NbIr$_3$ (100) (Pm$\bar{3}$m)/Bi$_4$Ge$_3$O$_{12}$ (110) (I$\bar{4}$3d), coincidence cell 2 by ML-r2SCAN+rVV10 → shortest film–substrate distance 1.9 Å